Machine-learning estimates, not calculations

β-Ga2O3 (space group C2/m), nearest-neighbour configuration of an interstitial C atom and one C atom in place of a host O atom; estimated HSE06 (remark: shallow levels aren't counted); +1/0 thermodynamic level below the CBM: 1.63 eV